ML-r²SCAN+rVV10 with HSE06 band edges predicts that Sn(100) on ZrO2(111) (baddeleyite structure) has an electron injection barrier of 1.23 eV.

ML-r²SCAN+rVV10 with HSE06 band edges gives AgMg(110) on C(111) (diamond structure) an electron injection barrier of 3.78 eV.

ML-r²SCAN+rVV10 with HSE06 band edges gives Na(110) on AlF3(10−10) (rhombohedral trifluoride structure) an electron injection barrier of 1.83 eV.

ML-r²SCAN+rVV10 with HSE06 band edges gives the BeO(11−20) (wurtzite structure)–Tl(0001) interface an electron injection barrier of 4.36 eV.

ML-r²SCAN+rVV10 with HSE06 band edges gives Tl(0001) on BaSO4(001) (baryte structure) an electron injection barrier of 3.57 eV.

ML-r²SCAN+rVV10 with HSE06 band edges predicts that the PbWO4(101) (scheelite structure)–Ag(001) interface has an electron injection barrier of 1.78 eV.

ML-r²SCAN+rVV10 with HSE06 band edges gives the Y2Si2O7(110) (thortveitite structure)–NiAl(110) interface an electron injection barrier of 2.29 eV.

ML-r²SCAN+rVV10 with HSE06 band edges gives the KMgF3(110) (cubic perovskite structure)–K(110) interface an electron injection barrier of 1.70 eV.

ML-r²SCAN+rVV10 with HSE06 band edges gives the YF3(111) (β-YF3 structure)–Ru(0001) interface an electron injection barrier of 4.17 eV.

ML-r²SCAN+rVV10 with HSE06 band edges gives the Na2O(111) (antifluorite structure)–Ni(001) interface an electron injection barrier of 2.51 eV.

ML-r²SCAN+rVV10 with HSE06 band edges gives Sn(100) on LiYF4(101) (scheelite structure) an electron injection barrier of 4.06 eV.

ML-r²SCAN+rVV10 with HSE06 band edges predicts that the Hf-terminated SrHfO3(101) (orthorhombic perovskite structure)–Tl(0001) interface has an electron injection barrier of 2.36 eV.

ML-r²SCAN+rVV10 with HSE06 band edges predicts that the TiO2(100) (rutile structure)–Hf(0001) interface has an electron injection barrier of 0.29 eV.

ML-r²SCAN+rVV10 with HSE06 band edges predicts that the Si3N4(0001) (β-silicon nitride structure)–Cr(110) interface has an electron injection barrier of 3.53 eV.

ML-r²SCAN+rVV10 with HSE06 band edges predicts that the MgWO4(010) (wolframite structure)–Pt3Sn(111) interface has an electron injection barrier of 1.31 eV.

ML-r²SCAN+rVV10 with HSE06 band edges predicts that the SiC(110) (zinc blende structure)–Os(0001) interface has an electron injection barrier of 0.76 eV.

ML-r²SCAN+rVV10 with HSE06 band edges gives Ni(001) on ZnTiO3(0001) (ilmenite structure) an electron injection barrier of 1.80 eV.

ML-r²SCAN+rVV10 with HSE06 band edges predicts that the YF3(010) (β-YF3 structure)–Zr(0001) interface has an electron injection barrier of 3.00 eV.

ML-r²SCAN+rVV10 with HSE06 band edges gives the ZnGa2O4(001) (spinel structure)–Pd(001) interface an electron injection barrier of 1.61 eV.

ML-r²SCAN+rVV10 with HSE06 band edges gives the ZnTiO3(0001) (ilmenite structure)–Pd(111) interface an electron injection barrier of 2.63 eV.

ML-r²SCAN+rVV10 with HSE06 band edges predicts that Mg(0001) on NaF(001) (rock salt structure) has an electron injection barrier of 2.52 eV.

ML-r²SCAN+rVV10 with HSE06 band edges predicts that the CaMoO4(001) (scheelite structure)–In(101) interface has an electron injection barrier of 0.46 eV.

ML-r²SCAN+rVV10 with HSE06 band edges gives the KCl(110) (rock salt structure)–K(110) interface an electron injection barrier of 0.91 eV.

ML-r²SCAN+rVV10 with HSE06 band edges gives the SnO2(110) (rutile structure)–Mo(110) interface an electron injection barrier of -0.38 eV.